ML-r²SCAN with HSE06 band edges gives InAlAs2(001) covered by CuGa2 (remark: this method failed a lab check) an n-SBH of 0.64 eV.
an ML model of a learned potential predicts that amorphous Al39As39Y22 oxide has a ρ of 3.84 g/cm3.
ML-r²SCAN+U predicts that a neutral vacant oxygen site in NiCa2SbO6 (space group P21/m) (O-rich limit) has an E_f of 1.04 eV.
ML-r²SCAN+rVV10 with HSE06 band edges gives a vacant hydrogen site in francium platinum hydride Fr2PtH4 (space group I4/mmm) (defect formation energy minimized over growth conditions) (remark: further charges may be stable) a midgap formation energy of 0.53 eV.
ML-r2SCAN gives InSi2Sb (space group I-42d) an ε(0) of 15.6.
ML-r2SCAN predicts that the Mo-Pd-Pt compound Mo2Pd4Pt3 (space group P-1) has a formation enthalpy of -0.20 eV atom⁻¹.
ML-r²SCAN+rVV10 gives the (110) facet of BaSiO3 (space group C2/c) a surface energy σ of 0.82 J m-2.
ML-r²SCAN+rVV10 gives the Pm-3m SrTiO3(100)/R-3m RbLaS2(10-14) interface, coincidence cell 2 (remark: this method failed a lab check) an interfacial work of separation of 1.11 J m-2.
ML-HSE06 + SOC gives the Ge0.90625Si0.09375–GaP heterointerface, coherently strained to (110)-oriented GaAs0.5P0.5 (remark: this method failed a lab check) a conduction band offset (GaP relative to Si0.09375Ge0.90625) of 0.32 eV.
ML-PBEsol + SOC predicts that Zr2Pb (space group I4/mmm) has a bulk resistivity at room temperature of 40.9 μΩ cm.
ML-r²SCAN+rVV10 with HSE06 band edges predicts that P63/mcm Hf5Ge3(10-10)/P-4m2 AlInAs2(100) [zincblende (110)] (remark: this method failed a lab check) has an n-SBH of 0.55 eV.
ML-r²SCAN with HSE06 band edges predicts that Al on Sn's site in Ag2ZnSnS4 (space group I-42m) (remark: further charges may be stable) has a transition level ε(0/-1) measured from the VBM of 0.09 eV.
ML-r2SCAN predicts that Ga3AgP2Se2 (space group P2221) (remark: without LO-TO splitting) has an ω_max(Γ) of 370 1/cm.
ML-HSE06 gives Al6Li8Si6O25 (space group R3) a predicted energy gap of 6.45 eV.
ML-G0W0 with spin-orbit coupling gives chalcopyrite SnBeN2 a predicted energy gap of 2.67 eV.
ML-r2SCAN predicts that a neutral vacant zinc site in zinc zirconium nitride ZnZr3N2 (space group P63/mmc) (Zn-rich limit) has an E_f of 2.25 eV.
ML-r²SCAN+rVV10 gives AuSe2O5 (space group C2/c) a K0 of 29.3 GPa.
ML-r²SCAN+rVV10 with HSE06 band edges predicts that P-3m1 SrMg2Bi2(0001) with a R-3m Al4C3(0001) overlayer has a valence band offset (Al4C3 relative to SrMg2Bi2) of -1.60 eV.
ML-r2SCAN gives Tl2Si2O5 (space group Fm-3) an average electron effective mass of 0.98 m_0.
ML-r2SCAN predicts that amorphous Al–La–C (27 at.% Al, 3 at.% La and 70 at.% C) (remark: a learned potential made the glass) has a formation energy per atom of 0.09 eV atom⁻¹.
ML-r²SCAN+U predicts that Cr2CaTe2O10 (space group P-1) has a K0 of 112 GPa.
ML-r²SCAN with HSE06 band edges gives Nb on Mo's site in Mg3MoN4 (space group Pmn21) (remark: further charges may be stable) a transition level ε(0/-1) measured from the VBM of 0.82 eV.
ML-r2SCAN predicts that Ba2CuLaO4 (space group P4/mmm) has a modulus of rigidity (G) of 31.0 GPa.
ML-r2SCAN predicts that the Fe-In compound Fe13In3 (space group P-6m2) has a predicted energy gap of 0.00 eV.
ML-r²SCAN+rVV10 gives Mg4AsTe2I (space group I-42m) an average electron effective mass of 0.243 m_0.
ML-r2SCAN gives K5Mo3AsWS16 (space group P-1) a K0 of 15.8 GPa.
ML-HSE06 + SOC predicts that the In0.0625Al0.3125Ga0.625As0.25P0.75–AlAs heterointerface, coherently strained to (001)-oriented GaAs (remark: this method failed a lab check) has a valence band offset (In0.0625Al0.3125Ga0.625As0.25P0.75 relative to AlAs) of 0.16 eV.
ML-HSE06 predicts that amorphous Y66Mg25Al9 oxide (remark: a learned potential made the glass) has a predicted bandgap with tail states of 4.79 eV.
ML-r2SCAN predicts that LiZn2AlS4 (space group P2/m) (at 300 K) has a monoisotopic lattice thermal conductivity of 4.3 W/mK.
ML-r2SCAN predicts that Rh4Mg5Ge (space group C2/m) has a formation enthalpy of -0.52 eV atom⁻¹.
ML-HSE06, on the structure from r²SCAN+U predicts that TiHfCu4Gd4La4O20 (space group P-1) has an optical dielectric constant of 4.67.
ML-r2SCAN gives the (110) facet of magnesium germanide Mg2Ge (space group Fm-3m) (from the bulk band edges) an E_vac − E_VBM of 3.87 eV.